amorphous Ge41S40Se19; ML-r2SCAN with HSE06's shift (remark: a learned potential made the glass; this method failed a lab check); predicted optical gap E$_{opt}$ from Tauc extrapolation: 1.6 eV
LaRhZn$_2$ (Cmcm, No. 63), neutral Zn vacancy defect, Zn-rich chemical potentials; ML-DFT-r2SCAN; E$_{form}$: 1.2 eV
Ti(10$\bar{1}$0) on top of Sr$_3$Ti$_2$O$_7$(001); ML-r2SCAN+rVV10 with HSE06 band edges (remark: this method failed a lab check); n-type Schottky barrier height: 0.0 eV
a-Ti–Ga–Al–O–N (19 at.% Ti, 18.2 at.% Ga, 3.2 at.% Al, 38.8 at.% O and 20.9 at.% N); an ML model of a learned potential; density: 4.5 g/cm3
amorphous Si47Ta42Y6Ti5 oxide; ML-DFT-r2SCAN (remark: a learned potential made the glass); ΔE$_f$: -3.0 eV per atom
Al$_9$Ga$_2$Ge$_9$Pt$_4$ (Cm, No. 8); ML-DFT-r2SCAN; formation energy: -0.3 eV per atom
FeHfTa$_3$O$_{11}$ (C2, No. 5); ML-DFT-r2SCAN; effective mass of electrons: 19 m₀
a-Hf–Ge–O (26.7 at.% Hf, 6.7 at.% Ge and 66.7 at.% O); ML-DFT-r2SCAN (remark: a learned potential made the glass); zero-frequency dielectric constant: 16